Properties predicted by machine learning for materials that may not exist

ML-r²SCAN gives amorphous As9S91 (remark: a learned potential made the glass) a static dielectric constant ε0 of 5.13.

ML-r²SCAN predicts that amorphous (HfO2)0.42(ZrO2)0.33(SiO2)0.25 (remark: a learned potential made the glass) has a static dielectric constant ε0 of 15.3.

ML-r²SCAN predicts that amorphous (SnO2)0.52(GeO2)0.48 (remark: a learned potential made the glass) has a static dielectric constant ε0 of 11.2.

ML-r²SCAN gives amorphous (In2O3)0.667(BaO)0.333 (remark: a learned potential made the glass) a static dielectric constant ε0 of 15.3.

ML-r²SCAN predicts that amorphous C58N42 (at.%, ρ = 2.151 g/cm³) (remark: a learned potential made the glass) has a static dielectric constant ε0 of 7.28.

ML-r²SCAN predicts that amorphous SnO2–In2O3–ZnO (84.3 mol% SnO2, 8.1 mol% In2O3, 7.6 mol% ZnO) (remark: a learned potential made the glass) has a static dielectric constant ε0 of 14.9.

ML-r²SCAN gives amorphous Sn10Ge27Si36Te27 (at.%) (remark: a learned potential made the glass) a static dielectric constant ε0 of 23.0.

ML-r²SCAN gives amorphous Hf0.94Zr0.06O1.797N0.135 (remark: a learned potential made the glass) a static dielectric constant ε0 of 20.5.

ML-r²SCAN predicts that amorphous (HfO2)0.366(Nb2O5)0.176(WO3)0.327(Al2O3)0.131 (remark: a learned potential made the glass) has a static dielectric constant ε0 of 13.0.

ML-r²SCAN predicts that amorphous In2O3 (remark: a learned potential made the glass) has a static dielectric constant ε0 of 16.0.

ML-r²SCAN gives amorphous (SiO2)0.913(P2O5)0.06(Al2O3)0.027 (remark: a learned potential made the glass) a static dielectric constant ε0 of 3.93.

ML-r²SCAN predicts that amorphous Ge24Te52Se24 (at.%) (remark: a learned potential made the glass) has a static dielectric constant ε0 of 18.4.

ML-r²SCAN gives amorphous Ir71Si29 oxynitride with 12% N (remark: a learned potential made the glass) a static dielectric constant ε0 of 11.5.

ML-r²SCAN gives amorphous Al36Zr23Se23S18 (at.%) (remark: a learned potential made the glass) a static dielectric constant ε0 of 15.7.

ML-r²SCAN predicts that amorphous (SiO2)0.69(HfO2)0.31 (remark: a learned potential made the glass) has a static dielectric constant ε0 of 6.45.

ML-r²SCAN predicts that amorphous C86Mg14 oxide (remark: a learned potential made the glass) has a static dielectric constant ε0 of 4.97.